{"compound": "TiPtAl5", "space_group": "C2221", "method": "ML-r²SCAN", "B_0 [GPa]": 125}
{"compound": "Ca15Zr4Al3Au2", "space_group": "Imm2", "method": "ML-r²SCAN", "B_0 [GPa]": 33}